Approximate values: calculated results with some random noise added.

The short answer is that the approximate HSE06 binding energy (positive if they attract) (between neutral defects) for a Be–vacancy defect pair (Be_Al–V_N) in wurtzite aluminum nitride (P63mc) is 4.8 eV.
Approximate HSE06 | a Ge–Zr defect pair (Ge_Al–Zr_Al) in wurtzite aluminum nitride | binding energy (positive if they attract) (between neutral defects) | 1.35 eV
Note that the approximate HSE06 binding energy (positive if they attract) (between neutral defects) for C on N's site next to C on N's site in BN (F-43m) is about 0.68 eV.
The approximate HSE06 data give the binding energy (positive if they attract) (between neutral defects) for a Cl–Zn defect pair (Cl_O–Zn_Ga) in monoclinic gallium oxide as about 4.30 eV.
[approximate HSE06] The binding energy (positive if they attract) (between neutral defects) for Ga on Sn's site next to a vacancy of Sn in alpha-SnO (P4/nmm) is about 1.30 eV.
Note on a B–Ge defect pair (B_Si–Ge_Si) in 4H-silicon carbide: binding energy (positive if they attract) (between neutral defects) with approximate HSE06 is -0.27 eV.
In the case of an Al–Be defect pair (Al_Si–Be_Si) in 4H-silicon carbide, the binding energy (positive if they attract) (between neutral defects) from approximate HSE06 is about 0.41 eV.
The table lists the approximate HSE06 binding energy (positive if they attract) (between neutral defects) for a Ta–H defect pair (Ta_Sn–H_i) in tetragonal rutile tin dioxide as about 0.17 eV.
Question: For a Sc–vacancy defect pair (Sc_Si–V_Si) in 4H-silicon carbide (remark: Sc_Si–v_Si(0) can rearrange into a lower defect; the host may rearrange around Sc_Si–v_Si(0); Sc_Si–v_Si can rearrange into a lower defect; v_Si can rearrange into a lower defect), what is the binding energy (positive if they attract) (between neutral defects) in approximate HSE06? Answer: about 0.6 eV.
For a Ge–Te defect pair (Ge_Si–Te_Si) in diamond cubic silicon, the approximate HSE06 binding energy (positive if they attract) (between neutral defects) is about -0.4 eV.
Evaluating the binding energy (positive if they attract) (between neutral defects) for an Al–N defect pair (Al_Ge–N_O) in quartz-type germanium dioxide with approximate HSE06 gives 1.22 eV.
Approximate HSE06 predicts the binding energy (positive if they attract) (between neutral defects) for a P–P defect pair (P_Te–P_Te) in sphalerite zinc telluride to be 0.29 eV.
